Machine-learning estimates, not calculations

1. wurtzite AlN, Fe_i–N_i center: ML-DFT-HSE06 (remark: shallow levels aren't counted) (+2/+1) level relative to the valence band maximum 1.25 eV
2. corundum (Al2O3), Cl_O–O_i center: estimated DFT-HSE06 (remark: shallow levels aren't counted) (+1/-1) level relative to the valence band maximum 3.68 eV
3. monoclinic ZrO2, I_O–W_Zr center: ML-DFT-HSE06 (remark: shallow levels aren't counted) (+5/+3) level relative to the valence band maximum 0.35 eV
4. monoclinic HfO2 in No. 14, B_Hf–S_O center: estimated DFT-HSE06 (remark: shallow levels aren't counted) (+7/+5) level relative to the valence band maximum 0.68 eV
5. beta-Ga2O3 in C2/m, K on Ga's site next to N on O's site: ML-predicted DFT-HSE06 (remark: shallow levels aren't counted) (-1/-2) level relative to the valence band maximum 2.95 eV
6. wurtzite GaN in P63mc, Na on Ga's site next to interstitial C: ML-DFT-HSE06 (remark: shallow levels aren't counted) (0/-1) level relative to the valence band maximum 2.43 eV
7. 4H-SiC, In_C–Ti_Si center: ML-DFT-HSE06 (remark: shallow levels aren't counted) (0/-1) level relative to the valence band maximum 1.71 eV